Estimated by a model fitted to DFT

* diamond cubic Si (Fd-3m), nearest-neighbor pair of Mg at a Si site and Bi in place of one Si atom: estimated HSE06 (remark: shallow levels aren't counted) transition level above valence band (+1/0) 0.22 eV
* monoclinic HfO2, Cd_Hf substitutional defect paired with the Cd-on-Hf substitution at nearest-neighbour distance: estimated HSE06 association energy for Cd_Hf(-2) + Cd_Hf(-2) → Cd_Hf–Cd_Hf(-4) -0.72 eV